Properties predicted by machine learning:

crystal	symmetry	system	theory	result
Ca3Mg2HgO6	R-3m	-	ML-r2SCAN+rVV10	shear modulus 60 GPa
triclinic Mg2As2O5	P-1	temperature: 300	ML-r²SCAN	mean lattice thermal conductivity with one isotope of each element at 300 K by the Boltzmann equation in r2SCAN 6.6 W/(m K)